Rough figures, taken from calculations and perturbed at random

1. InGaZnO4 (space group P2/m), Ga on the Zn sublattice adjacent to Zn occupying one Ga site, an ordered alloy: approximate HSE06 thermodynamic charge transition level (+1/0) from the valence band -0.01 eV
2. α-Al2O3, complex of magnesium at an aluminum site and magnesium at an aluminum site: approximate HSE06 transition level above valence band (+1/0) 0.39 eV
3. monoclinic HfO2, W_Hf substitutional defect paired with C substituting for O at nearest-neighbour distance: approximate HSE06 (remark: C_O–W_Hf can rearrange into a lower defect) ε(-1/-2) above the valence band maximum 5.05 eV
4. 4H-SiC (space group P63mc), complex of a boron atom occupying a carbon site and a vacancy on the silicon site: approximate HSE06 (remark: B_C–v_Si(0) can rearrange into a lower defect; B_C–v_Si can rearrange into a lower defect) transition level above valence band (+3/0) 0.27 eV